Rough figures, taken from calculations and perturbed at random

| Crystal | Space group | Case | Functional | Remark | Result |
|---|---|---|---|---|---|
| HfZrO4 | Pc | Al replacing a Hf atom next to La on the Zr site, an ordered alloy | approximate HSE06 | Al_Hf–La_Zr(0) can rearrange into a lower defect; the host may rearrange around Al_Hf–La_Zr(0); Al_Hf–La_Zr can rearrange into a lower defect | neutral-state association energy 1.06 eV |
| Si2N2O | Cmc21 | complex of substitutional Al on the Si site and one O atom in place of a host N atom at nearest-neighbour separation | approximate HSE06 | - | defect-pair binding energy for Al_Si(0) + O_N(+1) → Al_Si–O_N(+1) 0.52 eV |